{"compound": "beta-eucryptite (AlLiSiO₄)", "space_group": "P6₄22", "method": "ML-r2SCAN", "static dielectric constant ε_0": 5.39}